Estimates for ideal, clean interfaces

We ran ML-predicted r2SCAN+rVV10 on Cmcm CaPtO3(010) on Ibam Ba2ZnAs2(110) and found that its ideal work of separation (W_sep) is 1.98 J/m2. When F-43m AlSb(110) on I4/mmm Ca4As2O(001) is calculated with ML-predicted r2SCAN+rVV10, the ideal work of separation (W_sep) is 0.62 J/m2.